Formula  Theory  Remark  Result
In0.1875Ga0.8125N/Al0.1875Ga0.8125N on GaN(0001)  ML-HSE06 + SOC  this method failed a lab check  CBO (Al0.1875Ga0.8125N relative to In0.1875Ga0.8125N) 0.75 eV
Hg0.375Zn0.625S0.625Se0.375/Ge heterojunction on a (110) Si0.03125Ge0.96875 substrate  ML-HSE06 + SOC  this method failed a lab check  CBO (Ge relative to Hg0.375Zn0.625S0.625Se0.375) 0.48 eV
In0.1875Al0.4375Ga0.375As/Al0.25Ga0.75As0.75Sb0.25 on GaAs(110)  ML-HSE06 + SOC  this method failed a lab check  CBO (Al0.25Ga0.75As0.75Sb0.25 relative to In0.1875Al0.4375Ga0.375As) 0.01 eV
GaAs0.75P0.25/Sn heterojunction on a (110) AlP substrate  ML-HSE06 + SOC  this method failed a lab check  CBO (Sn relative to GaAs0.75P0.25) -0.68 eV
Hg0.375Cd0.125Mg0.5Te/CdSe0.125Te0.875 on CdTe(110)  ML-HSE06 + SOC  this method failed a lab check  CBO (CdSe0.125Te0.875 relative to Hg0.375Cd0.125Mg0.5Te) -0.10 eV
Al0.0625Ga0.9375As0.4375Sb0.5625/In0.625Al0.375As0.8125Sb0.1875 heterojunction on a (001) InAs substrate  ML-HSE06 + SOC  this method failed a lab check  CBO (In0.625Al0.375As0.8125Sb0.1875 relative to Al0.0625Ga0.9375As0.4375Sb0.5625) -0.06 eV
In0.125Ga0.875As/In0.4375Ga0.5625As heterojunction on a (001) InAs substrate  ML-HSE06 + SOC  this method failed a lab check  CBO (In0.4375Ga0.5625As relative to In0.125Ga0.875As) -0.04 eV
In0.0625Ga0.9375As0.625Sb0.375/In0.75Al0.25P heterojunction on a (001) GaAs0.8125Sb0.1875 substrate  ML-HSE06 + SOC  this method failed a lab check  CBO (In0.75Al0.25P relative to In0.0625Ga0.9375As0.625Sb0.375) 0.21 eV
In0.0625Al0.9375Sb/InP heterojunction on a (001) GaSb substrate  ML-HSE06 + SOC  this method failed a lab check  CBO (InP relative to In0.0625Al0.9375Sb) -0.96 eV
CdS/Hg0.4375Cd0.5625Se0.75Te0.25 heterojunction on a (001) CdSe substrate  ML-HSE06 + SOC  this method failed a lab check  CBO (Hg0.4375Cd0.5625Se0.75Te0.25 relative to CdS) -0.56 eV
GaAs0.1875Sb0.8125/In0.0625Al0.75Ga0.1875As heterojunction on a (001) InP substrate  ML-HSE06 + SOC  this method failed a lab check  CBO (In0.0625Al0.75Ga0.1875As relative to GaAs0.1875Sb0.8125) 0.00 eV
In0.5625Al0.0625Ga0.375As/Si0.71875Ge0.28125 heterojunction on a (001) InP substrate  ML-HSE06 + SOC  this method failed a lab check  CBO (Si0.71875Ge0.28125 relative to In0.5625Al0.0625Ga0.375As) -0.06 eV
AlAs0.5Sb0.5/In0.375Al0.625Sb on InAs(110)  ML-HSE06 + SOC  this method failed a lab check  CBO (In0.375Al0.625Sb relative to AlAs0.5Sb0.5) 0.14 eV
In0.125Al0.25Ga0.625Sb/In0.0625Al0.4375Ga0.5As0.375Sb0.625 on GaSb(001)  ML-HSE06 + SOC  this method failed a lab check  CBO (In0.0625Al0.4375Ga0.5As0.375Sb0.625 relative to In0.125Al0.25Ga0.625Sb) -0.15 eV
MgS0.9375Se0.0625/Hg0.25Mg0.75S on InP(110)  ML-HSE06 + SOC  this method failed a lab check  CBO (Hg0.25Mg0.75S relative to MgS0.9375Se0.0625) -0.90 eV
In0.5Al0.5P/In0.25Al0.75As heterojunction on a (001) InP substrate  ML-HSE06 + SOC  this method failed a lab check  CBO (In0.25Al0.75As relative to In0.5Al0.5P) 0.21 eV
Al0.125Ga0.875As/MgS0.4375Se0.5625 heterojunction on a (001) GaAs0.375P0.625 substrate  ML-HSE06 + SOC  this method failed a lab check  CBO (MgS0.4375Se0.5625 relative to Al0.125Ga0.875As) 0.06 eV
AlSb/CdSe heterojunction on a (001) AlAs0.25Sb0.75 substrate  ML-HSE06 + SOC  this method failed a lab check  CBO (CdSe relative to AlSb) -1.24 eV
InAs/GaP heterojunction on a (001) GaAs substrate  ML-HSE06 + SOC  this method failed a lab check  CBO (GaP relative to InAs) 0.65 eV
Al0.0625Ga0.9375P/GaAs on GaAs(001)  ML-HSE06 + SOC  this method failed a lab check  CBO (GaAs relative to Al0.0625Ga0.9375P) -0.01 eV
AlAs0.375Sb0.625/ZnSe heterojunction on a (001) ZnTe substrate  ML-HSE06 + SOC  this method failed a lab check  CBO (ZnSe relative to AlAs0.375Sb0.625) -0.59 eV
Al0.3125Ga0.6875P/Al0.625Ga0.375As heterojunction on a (001) GaP substrate  ML-HSE06 + SOC  this method failed a lab check  CBO (Al0.625Ga0.375As relative to Al0.3125Ga0.6875P) -0.14 eV
Al0.4375Ga0.5625Sb/In0.625Al0.375As0.5625Sb0.4375 heterojunction on a (001) In0.625Ga0.375As0.5Sb0.5 substrate  ML-HSE06 + SOC  this method failed a lab check  CBO (In0.625Al0.375As0.5625Sb0.4375 relative to Al0.4375Ga0.5625Sb) -0.59 eV
In0.3125Ga0.6875As0.75Sb0.25/Al0.3125Ga0.6875P0.125Sb0.875 heterojunction on a (001) InP substrate  ML-HSE06 + SOC  this method failed a lab check  CBO (Al0.3125Ga0.6875P0.125Sb0.875 relative to In0.3125Ga0.6875As0.75Sb0.25) 0.80 eV